Output of a DFT surrogate for possibly hypothetical materials

amorphous hafnium tantalum zirconium oxide (Hf0.65Ta0.23Zr0.12O2.115)
functional: ML-DFT-r2SCAN
remark: a learned potential made the glass
low-frequency dielectric constant: 19.8

amorphous strontium lanthanum zirconium oxide (Sr0.37La0.34Zr0.29O1.46)
functional: ML-DFT-r2SCAN
remark: a learned potential made the glass
low-frequency dielectric constant: 20.1

amorphous Ag36In18Se46
functional: ML-DFT-r2SCAN
remark: a learned potential made the glass
low-frequency dielectric constant: 19.5

amorphous lanthanum titanium niobium oxide (La0.35Ti0.32Nb0.33O1.99)
functional: ML-DFT-r2SCAN
remark: a learned potential made the glass
low-frequency dielectric constant: 24.7

a-BHfNbON (21.8 at.% B, 9.7 at.% Hf, 8.9 at.% Nb, 29.8 at.% O and 29.8 at.% N)
functional: ML-DFT-r2SCAN
remark: a learned potential made the glass
low-frequency dielectric constant: 14.4

a-Si-C-H-O (19 at.% C, 16 at.% H and 7 at.% O, balance Si, 2.380 g/cm3)
functional: ML-DFT-r2SCAN
remark: a learned potential made the glass
low-frequency dielectric constant: 12.8

a-S-Se-P (33 at.% Se and 8 at.% P, balance S)
functional: ML-DFT-r2SCAN
remark: a learned potential made the glass
low-frequency dielectric constant: 6.01

a-Mg-Si-O (cation ratio Mg:Si = 80:20)
functional: ML-DFT-r2SCAN
remark: a learned potential made the glass
low-frequency dielectric constant: 9.0

a-AlSiBON (25.1 at.% Al, 10.9 at.% Si, 5.9 at.% B, 38.4 at.% O and 19.8 at.% N)
functional: ML-DFT-r2SCAN
remark: a learned potential made the glass
low-frequency dielectric constant: 7.8

a-ZrLaON (21.2 at.% Zr, 18.8 at.% La, 38.4 at.% O and 21.6 at.% N)
functional: ML-DFT-r2SCAN
remark: a learned potential made the glass
low-frequency dielectric constant: 27.2

amorphous Si-doped SnO2 (15 cation % Si)
functional: ML-DFT-r2SCAN
remark: a learned potential made the glass
low-frequency dielectric constant: 13.1

a-Se7S3
functional: ML-DFT-r2SCAN
remark: a learned potential made the glass
low-frequency dielectric constant: 6.70